At the ML-DD-RSH-CAM level, Mo replacing vanadium (Mo(V)) in monoclinic K₃VO₃Te in P2₁/m (remark: further charges may be stable) shows a (+/0) level relative to the valence band maximum of 2.6 eV.
According to ML-DD-RSH-CAM, Al on N's site in NdAl7N8 in Cm (remark: further charges may be stable; 4f levels left out) has a (0/-) level relative to the valence band maximum of 3.4 eV.
According to ML-r2SCAN with HSE06 band edges, Ba replacing Cs (BaCs) in hexagonal CsNdS₂ in P6₃/mmc (growth conditions giving the lowest defect formation energy) (remark: further charges may be stable) has a defect formation enthalpy with the Fermi energy at midgap of -0.6 eV.
At the ML-r2SCAN+rVV10 level, triclinic Se₁₂H₁₀F₃P₃Po in P1̄ shows an average electron effective mass of 1.3 mₑ.
According to ML-r2SCAN+rVV10, orthorhombic ordered SnTe₀.₇₅S₀.₂₅ in Pmn2₁ has a hole eff. mass of 0.14 mₑ.
At the ML-r2SCAN level, the (10-11) surface of SnP2O6 in R-3 shows a valence band maximum below the vacuum level of 6.9 eV.
At the ML-r2SCAN+U level, the (100) surface of Li2Zn2Si2O7 in Ama2 shows a valence band maximum below the vacuum level of 6.7 eV.
At the ML-r2SCAN+rVV10 level, BL S₂SbO₅(OH) (remark: this method failed a lab check) shows a work of adhesion of 0.30 J m-2.